{"compound": "Bi(0001) on a ZrO2(210) (polar orthorhombic hafnia structure) substrate", "method": "ML-r2SCAN+rVV10 with HSE06 band edges", "electron barrier [eV]": 2.22}
{"compound": "Cu3Au(111) on a SiO2(111) (α-cristobalite structure) substrate", "method": "ML-r2SCAN+rVV10 with HSE06 band edges", "electron barrier [eV]": 4.91}
{"compound": "Fe(110) on a ZrO2(110) (polar orthorhombic hafnia structure) substrate", "method": "ML-r2SCAN+rVV10 with HSE06 band edges", "electron barrier [eV]": 1.83}
{"compound": "Ce(001) on a SnO2(101) (rutile type) substrate", "method": "ML-r2SCAN+rVV10 with HSE06 band edges", "electron barrier [eV]": -0.47}